amorphous Fe<sub>73</sub>Ta<sub>2</sub>B<sub>7</sub>P<sub>18</sub> (at.%) was studied in ML-r2SCAN (remark: a learned potential made the glass), where its formation energy equals -0.1 eV/atom. Within ML-r2SCAN, amorphous Fe82W13N5 (remark: a learned potential made the glass) is found to have a formation energy of 0.2 eV/atom. amorphous (Ga<sub>2</sub>O<sub>3</sub>)<sub>0.246</sub>(SiO<sub>2</sub>)<sub>0.324</sub>(In<sub>2</sub>O<sub>3</sub>)<sub>0.162</sub>(ZnO)<sub>0.268</sub> was studied in ML-r²SCAN+rVV10 (remark: a learned potential made the glass), where its formation energy equals -2.1 eV/atom. amorphous (ZrO<sub>2</sub>)<sub>0.503</sub>(La<sub>2</sub>O<sub>3</sub>)<sub>0.143</sub>(SiO<sub>2</sub>)<sub>0.286</sub>(TiO<sub>2</sub>)<sub>0.069</sub> was studied in ML-r²SCAN+rVV10 (remark: a learned potential made the glass), where its formation energy equals -3.5 eV/atom. Within ML-r²SCAN+rVV10, amorphous (HfO<sub>2</sub>)<sub>0.52</sub>(In<sub>2</sub>O<sub>3</sub>)<sub>0.22</sub>(Ga<sub>2</sub>O<sub>3</sub>)<sub>0.113</sub>(SnO<sub>2</sub>)<sub>0.147</sub> (remark: a learned potential made the glass) is found to have a formation energy of -2.6 eV/atom. amorphous (Nb<sub>2</sub>O<sub>5</sub>)<sub>0.97</sub>(Al<sub>2</sub>O<sub>3</sub>)<sub>0.03</sub> was studied in ML-r²SCAN+rVV10 (remark: a learned potential made the glass), where its formation energy equals -2.8 eV/atom. Within ML-r²SCAN+rVV10, amorphous Sn57Zn30Mg13 oxide (remark: a learned potential made the glass) is found to have a formation energy of -1.8 eV/atom. amorphous C<sub>51</sub>H<sub>49</sub> (density 2.103 g/cm³) was studied in ML-r²SCAN+rVV10 (remark: a learned potential made the glass), where its formation energy equals 0.2 eV/atom.